| formula | symmetry | system | theory | remark | result |
|---|---|---|---|---|---|
| orthorhombic Sr2SN | Cmcm | neutral nitrogen vacancy (V_{N}), N-rich regime | ML-r2SCAN+rVV10 | - | ΔEf 0.4 eV |
| triclinic CsK3LiAg3O4 | P-1 | - | ML-r²SCAN | - | bulk modulus B0 30 GPa |
| monoclinic In7CoO12 | C2/c | substitutional manganese impurity at the indium site (Mn_{In}) | ML-r2SCAN with HSE06 band edges | further charges may be stable | E(0/-1) - E_VBM 2.6 eV |
| TiSi2 (001) (Fddd) grown on Ba3P2O8 (0001) | - | - | ML-r2SCAN+rVV10 | this method failed a lab check | interfacial work of separation 0.5 J/m2 |
| NiFeInO4 | R3m | interstitial O | ML-r2SCAN with HSE06 band edges | further charges may be stable | E(0/-1) - E_VBM 1.9 eV |
| cubic Ir | Fm-3m | dilute solid solution of strontium | ML-r²SCAN | - | enthalpy of dissolution of the solute from its elemental form 3.5 eV |
| P6/mmm MgB2(10-11) on P42/mnm CoF2(100) | - | - | ML-r2SCAN+rVV10 with HSE06 band edges | this method failed a lab check | n-type Schottky barrier 2.3 eV |
| orthorhombic Sc3Ge4(021) surface | Cmcm | - | ML-RPBE | - | DFT-RPBE adsorption energy E_ads of C 2.5 eV |
| Nd3GdAl4O12 | Pm | - | ML-r²SCAN | - | me* 5 m₀ |
| I41/amd ThSiO4(100) on R-3 La4Ti3O12(0001) | - | - | ML-r2SCAN+rVV10 | this method failed a lab check | interfacial work of separation 1.4 J/m2 |
| tetragonal Zr4VCu(101) surface | I422 | - | ML-r²SCAN | - | vacuum work function 3.5 eV |
| tetragonal Nb5VSn2(112) surface | P-4m2 | - | ML-r²SCAN | - | vacuum work function 4.0 eV |
| BaGeO3/Bi0.5La0.5YO3 heterostructure, coherently strained to (001)-oriented SrHf0.75Ti0.25O3 | - | - | an ML model of a dielectric-dependent hybrid+SOC | this method failed a lab check | ΔEc (La0.5Bi0.5YO3 relative to BaGeO3) 3.0 eV |
| R3m InSe(0001) on P-3m1 SrMg2Bi2(0001) | - | - | ML-r2SCAN+rVV10 | this method failed a lab check | interfacial work of separation 0.3 J/m2 |
| monoclinic Ba2SrCa3Se6 | C2/m | calcium interstitial (Ca_{i}), in the growth environment that most promotes this defect | ML-r2SCAN+rVV10 with HSE06 band edges | further charges may be stable | ΔHf (EF = E_VBM + Eg/2) 0.8 eV |
| Al0.3125In0.6875As/Al0.1875In0.8125As heterostructure, coherently strained to (001)-oriented InP | - | - | ML-HSE06+SOC | this method failed a lab check | ΔEc (In0.8125Al0.1875As relative to In0.6875Al0.3125As) -0.2 eV |
| tetragonal Ti2MnCo | P4/mmm | - | ML-r²SCAN | - | estimated electronic band gap 0.0 eV |
| monoclinic RbSrTaS4 | P2_1/m | - | ML-r2SCAN+rVV10 | - | me* 1.4 m₀ |
| amorphous 59.3Nb2O5-13Bi2O3-13La2O3-14.8ZnO (mol%) | - | - | ML-r2SCAN with HSE06's shift | a learned potential made the glass; this method failed a lab check | estimated Tauc optical gap 4.1 eV |
| rhombohedral MgSc2SnO6 | R3 | - | ML-r²SCAN | without LO-TO splitting | highest Γ-point phonon frequency 657 cm-1 |
| Au(111) on LiNbO3(11−20) (lithium niobate structure) | - | - | ML-r2SCAN+rVV10 with HSE06 band edges | - | n-type Schottky barrier 1.3 eV |
| Al0.4375In0.5625P/ZnTe0.75S0.25 heterostructure, coherently strained to (110)-oriented InAs0.4375P0.5625 | - | - | ML-HSE06+SOC | this method failed a lab check | ΔEv (In0.5625Al0.4375P relative to ZnS0.25Te0.75) -0.2 eV |
| Zn6C3Se2N6O | P3m1 | - | ML-r²SCAN | - | E_f -0.4 eV per atom |
| triclinic MnSc24Se24S23 | P1 | - | ML-HSE | - | estimated electronic band gap 1.0 eV |
| amorphous 56.7GeO2-32.2TiO2-11.1Sc2O3 (mol%) | - | - | ML-HSE | a learned potential made the glass | estimated band gap (tail states included) 4.5 eV |
| hexagonal CuAlO2 (10-10) grown on InGa3N4 (010) [wurtzite (11-20)] | - | - | ML-r2SCAN+rVV10 | this method failed a lab check | interfacial work of separation 1.0 J/m2 |
| monoclinic AgAl2O4 | P2/m | - | ML-r²SCAN | - | modulus of elasticity in shear 51 GPa |
| triclinic C17H12FNO | P-1 | - | ML-r2SCAN+rVV10 | - | E_f -0.1 eV per atom |
| Zn8Co2Ni3Ru | P-3m1 | - | ML-r²SCAN | - | Drude plasma frequency 3.7 eV |
| monoclinic La2HgTc2(001) surface | C2/c | - | ML-r2SCAN+rVV10 | - | vacuum work function 3.0 eV |
| Zr5Ge3 contact on CdSe (000-1) | - | - | ML-r²SCAN | - | γ_int -0.5 J/m2 |
| orthorhombic NiPdGe2 | Pmc2_1 | - | ML-r²SCAN | - | Drude plasma frequency 4.8 eV |